Estimated by a model fitted to DFT

formula & symmetry & system & functional & remark & result \\
\hline
HfO2 & Pca21 & S on O's site next to interstitial Li & estimated HSE06 hybrid DFT & - & binding energy ($\mathrm{S_{O}}^{-2}$ + $\mathrm{Li_{i}}^{-1}$ → ($\mathrm{S_{O}}$–$\mathrm{Li_{i}}$)$^{-3}$, energy released on pairing) 0.61 eV \\
hexagonal lanthanum oxide & P$\bar{3}$m1 & As replacing La next to the Fe interstitial ($\mathrm{As_{La}}$–$\mathrm{Fe_{i}}$) & estimated HSE06 hybrid DFT & - & binding energy ($\mathrm{As_{La}}^{-2}$ + $\mathrm{Fe_{i}}^{0}$ → ($\mathrm{As_{La}}$–$\mathrm{Fe_{i}}$)$^{-2}$, energy released on pairing) 1.3 eV \\
4H-silicon carbide & - & Al replacing C next to Be replacing Si ($\mathrm{Al_{C}}$–$\mathrm{Be_{Si}}$) & ML-estimated HSE06 hybrid DFT & - & binding energy (neutral defects, energy released on pairing) 3.19 eV \\
alpha-alumina & - & Sr replacing Al next to the N interstitial ($\mathrm{Sr_{Al}}$–$\mathrm{N_{i}}$) & estimated HSE06 hybrid DFT & shallow levels aren't counted & charge-state transition level (+1/0) under the CBM 6.14 eV \\
monoclinic gallium oxide & - & Re replacing Ga next to the Cr interstitial ($\mathrm{Re_{Ga}}$–$\mathrm{Cr_{i}}$) & surrogate HSE06 hybrid DFT & shallow levels aren't counted & charge-state transition level (+3/+2) under the CBM 2.07 eV \\
silicon & - & Co interstitial next to the N interstitial ($\mathrm{Co_{i}}$–$\mathrm{N_{i}}$) & surrogate HSE06 hybrid DFT & - & binding energy ($\mathrm{Co_{i}}^{+1}$ + $\mathrm{N_{i}}^{-1}$ → ($\mathrm{Co_{i}}$–$\mathrm{N_{i}}$)$^{0}$, energy released on pairing) 1.56 eV \\
beta-silicon nitride & P6$_{3}$/m & P replacing N next to the vanadium interstitial & estimated HSE06 hybrid DFT & - & binding energy ($\mathrm{P_{N}}^{0}$ + $\mathrm{vanadium_{i}}^{+1}$ → ($\mathrm{P_{N}}$–$\mathrm{vanadium_{i}}$)$^{+1}$, energy released on pairing) 0.7 eV \\
hafnium silicate & I4$_{1}$/amd & $\mathrm{V_{O}}$-mediated $\mathrm{S_{O}}$ diffusion, zircon-type, charge state -2 & ML-estimated r2SCAN meta-GGA & - & migration barrier 4.39 eV \\
silica & P3$_{2}$21 & interstitial P diffusion, α-quartz, charge state 0 & ML-predicted r2SCAN meta-GGA & - & migration barrier 1.15 eV \\
bixbyite indium oxide & - & S replacing O next to an In monovacancy ($\mathrm{S_{O}}$–$\mathrm{V_{In}}$) & ML-HSE06 hybrid DFT & - & binding energy (E$_{F}$ at midgap, energy released on pairing) 5.26 eV \\
ordered Hf$_{0.5}$Zr$_{0.5}$O$_{2}$ & Pc & S replacing O next to Sr replacing Zr ($\mathrm{S_{O}}$–$\mathrm{Sr_{Zr}}$), ordered arrangement of the alloy atoms & surrogate HSE06 hybrid DFT & shallow levels aren't counted & charge-state transition level (+4/+2) under the CBM 3.99 eV \\
ZrO2 & P21/c & Te migration by the vacancy mechanism, monoclinic, on O's site, paired with a vacancy of O, charge +2 & surrogate r2SCAN meta-GGA & - & migration barrier 2.76 eV \\
rutile tin dioxide & P4$_{2}$/mnm & C replacing O next to Te replacing O ($\mathrm{C_{O}}$–$\mathrm{Te_{O}}$) & ML-estimated HSE06 hybrid DFT & - & binding energy (E$_{F}$ at midgap, energy released on pairing) 1.14 eV \\
cubic diamond (carbon) & - & substitutional F next to substitutional Se ($\mathrm{F_{C}}$–$\mathrm{Se_{C}}$) & ML-predicted HSE06 hybrid DFT & - & binding energy ($\mathrm{F_{C}}^{0}$ + $\mathrm{Se_{C}}^{+2}$ → ($\mathrm{F_{C}}$–$\mathrm{Se_{C}}$)$^{+2}$, energy released on pairing) 3.3 eV \\
C-type yttrium oxide & - & As replacing O next to the Fe interstitial ($\mathrm{As_{O}}$–$\mathrm{Fe_{i}}$) & ML-estimated HSE06 hybrid DFT & shallow levels aren't counted & charge-state transition level (+8/+6) referenced to the VBM 0.42 eV \\
gallium arsenide & - & Ga-on-As antisite next to the F interstitial ($\mathrm{Ga_{As}}$–$\mathrm{F_{i}}$) & ML-HSE06 hybrid DFT & shallow levels aren't counted & charge-state transition level (-2/-3) referenced to the VBM 1.26 eV \\
InP & F-43m & vanadium migration by the interstitial mechanism, zinc-blende, charge +1 & estimated HSE06 hybrid DFT & - & migration barrier 1.06 eV \\
wurtzite GaN & P63mc & C on Ga's site next to Hf on Ga's site & ML-predicted HSE06 hybrid DFT & - & binding energy (neutral defects, energy released on pairing) 0.73 eV \\
rutile titanium dioxide & P4$_{2}$/mnm & F replacing O next to the Co interstitial ($\mathrm{F_{O}}$–$\mathrm{Co_{i}}$) & ML-predicted HSE06 hybrid DFT & - & binding energy ($\mathrm{F_{O}}^{+1}$ + $\mathrm{Co_{i}}^{+1}$ → ($\mathrm{F_{O}}$–$\mathrm{Co_{i}}$)$^{+2}$, energy released on pairing) 0 eV \\
rhombohedral LaAlO3 & R-3c & Na on La's site next to Na on La's site & surrogate HSE06 hybrid DFT & - & binding energy (E$_{F}$ at the VBM, energy released on pairing) 0.66 eV \\
bixbyite scandium oxide & - & Ga replacing Sc next to Se replacing O ($\mathrm{Ga_{Sc}}$–$\mathrm{Se_{O}}$) & surrogate HSE06 hybrid DFT & shallow levels aren't counted & charge-state transition level (+4/+2) referenced to the VBM 0.79 eV \\
aluminum nitride & - & Nb replacing Al next to Sn replacing Al ($\mathrm{Nb_{Al}}$–$\mathrm{Sn_{Al}}$) & ML-predicted HSE06 hybrid DFT & shallow levels aren't counted & charge-state transition level (+1/0) referenced to the VBM 4 eV \\
sinoite (disilicon dinitride oxide) & - & Mg replacing Si next to Se replacing N ($\mathrm{Mg_{Si}}$–$\mathrm{Se_{N}}$) & surrogate HSE06 hybrid DFT & - & binding energy ($\mathrm{Mg_{Si}}^{-2}$ + $\mathrm{Se_{N}}^{-1}$ → ($\mathrm{Mg_{Si}}$–$\mathrm{Se_{N}}$)$^{-3}$, energy released on pairing) -0.56 eV \\
GaP & F-43m & As migration by the interstitial mechanism, zinc-blende, charge -1 & estimated r2SCAN meta-GGA & - & migration barrier 0.82 eV \\